formula & symmetry & case & theory & remark & result \\
\hline
Ga0.3125Al0.6875Sb–Ga0.8125Al0.1875Sb heterointerface, strained to GaSb (001) & - & - & ML-HSE06 with spin–orbit coupling & this method failed a lab check & conduction band discontinuity ΔEc (positive if higher in Al0.1875Ga0.8125Sb) -0.31 eV \\
amorphous Si36Sb64 & - & - & an ML model of a learned potential & - & mass density ρm 5.05 g/cc \\
(010) NdPdRu2 surface & Cmcm, No. 63 & - & ML-DFT-r2SCAN & - & vacuum work function 2.83 eV \\
Li2Mg2(SO4)3 & Pbcn, No. 60 & substitutional nitrogen on the oxygen site (N_O) & ML-DFT-HSE06 & further charges may be stable & (0/-) charge transition level above the VBM 3.01 eV \\
(110) ScTaMn4 surface & F-43m, No. 216 & - & ML-DFT-r2SCAN & - & γ_surf 2.11 J/m^2 \\
film of Sn3Al on a-Al2O3 & - & - & ML-DFT-r2SCAN & a learned potential made the glass & unrelaxed interfacial separation energy per unit area 0.78 J/m^2 \\
(0001) PbCeBr6 surface & R-3, No. 148 & - & ML-r2SCAN+rVV10 & - & γ_surf 0.14 J/m^2 \\
Zn5In4Ga4S17 & I-4, No. 82 & substitutional nitrogen on the sulfur site (N_S) & an ML model of the study of a defect (r2SCAN+rVV10, against HSE06's band edges) & further charges may be stable & defect formation energy E_f (EF at midgap, most favorable chemical potentials) 2.41 eV \\